These notes report only estimates from a machine-learned model of what the named methods would give, not calculations or measurements. Some random noise has been added.

We consider the Na_i defect at the Si (100) face beneath a layer of a-Ho2Si2O7 (remark: an idealized interface; a learned potential made the glass), for which the ML-predicted DFT-r2SCAN segregation energy (dopant energy at the best interface site minus that inside the semiconductor) is -4.45 eV.
What does ML-predicted DFT-HSE06 give for the binding energy (neutral defects, energy released on pairing) of Co on Ge's site next to interstitial Na in diamond-cubic Ge (Fd-3m)? about 0.8 eV.
The entry for the Ru (0001)/GeO2 (0001) (quartz type) interface with C impurities at 1.1e15 cm⁻² (remark: not checked against measurements) records the ML-predicted DFT-r2SCAN relaxed separation work (lower of the values for leaving the impurity on the film or on the substrate) as about 0.1 J m-2.
Estimated relaxed interfacial work of separation for an interface holding an amount of Mn equivalent to 0.43 ML between Pb (111) and Zr-terminated 211 MAX-type Zr2SnC (0001) (remark: this method has passed no lab check, and failed one on pairs that react) (ML-predicted r2SCAN+rVV10): about 2.80 J m-2.
The segregation energy (final minus initial energy as the dopant leaves the semiconductor interior for the best interface site) that ML-predicted DFT-r2SCAN assigns to an interstitial Pd atom at the plane of contact between Na (bcc) and Si (100) (remark: an idealized interface) is -1.1 eV.
Method: ML-predicted DFT-HSE06; property: total binding energy; structure: a vacancy decorated with one Be and one Mg on adjacent substitutional sites in diamond-cubic germanium (remark: all defects neutral); value: 2.5 eV.
In this work, the energy of segregation (dopant at the optimal interface site minus dopant in the semiconductor) for Rh on Si (111) with one Cr atom in an interstitial position at the interface (remark: an idealized interface) at the ML-predicted DFT-r2SCAN level is -1.7 eV.
